Surrogate-model predictions for possibly hypothetical materials (not first-principles results):

ML-r²SCAN predicts that CaYGa4SiPd3 [R3m] has an absorption cross section per particle volume (C<sub>abs</sub>/V) for a small sphere immersed in water, 400 to 700 nm of 22.1 μm²/μm³.
ML-r²SCAN gives MgRh<sub>8</sub>Sc<sub>8</sub>Zn<sub>3</sub> [No. 187] a 44 component of the elastic stiffness tensor in Voigt notation of 38.5 GPa.